However they are worded, all statements below give machine-learned estimates of the named method's results, not calculations or measurements. Some random noise has been added.

This section concerns a H–vacancy defect pair (H$_{i}$–V$_{O}$) in tetragonal ZrSiO$_{4}$ (I4$_{1}$/amd, no. 141), whose complex binding energy for neutral defects (energy released on pairing) in surrogate DFT-HSE06 is 3.6 eV.
For the interstitial binding energy (relative to the existing neutral cluster and a distant neutral interstitial, positive if bound) for a complex of one vacancy and four Bi on adjoining lattice sites in Si-I after capturing one tungsten atom in an interstitial position, the surrogate DFT-HSE06 value is 0.9 eV.
For a system consisting of an interface holding silicon at an areal density of 3.9 nm^-2 between CuAu (101) and Ru-terminated RuSi (111) (remark: this method has passed no lab check, and failed one on pairs that react), the surrogate r2SCAN+rVV10 relaxed work of separation is 2.7 J/m^2.
The Eb (neutral pair from neutral constituents, energy released on pairing) for Pt on Ge's site next to interstitial Pt in zinc-blende SiGe (F-43m, an ordered alloy), according to surrogate DFT-HSE06, is 1.11 eV.
Our surrogate DFT-r2SCAN estimate of the work of adhesion (energy per area to part the interface into relaxed surfaces, leaving the impurity where the energy is lower) for the Sr (111)/V2C (111) stack with a sheet density of 5.2e14 magnesium atoms per cm² between the layers (remark: not checked against measurements) is 1.1 J/m^2.
Density functional theory with surrogate r2SCAN+rVV10 puts the relaxed film-substrate work of separation for the Fe (110)/WO3 (001) boundary decorated with 0.78 ML of sulfur (remark: this method failed a lab check: a work of adhesion's change between two substrates) at about 0.4 J/m^2.
Next is Ni on Ga's site next to interstitial Ti in β-Ga2O3 (C2/m), where surrogate DFT-HSE06 puts the complex binding energy for neutral defects (> 0 is attractive) at 3.26 eV.
Going by surrogate DFT-HSE06, the pair binding energy (neutral defects, positive = bound) for interstitial Al next to interstitial Mn in diamond-cubic Ge (Fd-3m) should be about 1.3 eV.
For a system consisting of interstitial Cl next to interstitial H in Si2N2O (Cmc21), the surrogate DFT-HSE06 pairing energy for neutral pair from neutral constituents (positive = bound) is about 4.1 eV.
The surrogate DFT-HSE06 value of the E_bind (neutral pair from neutral constituents, isolated defects minus complex) for the Br-F pair (Br_O–F_i) in cubic indium oxide is 1.8 eV.
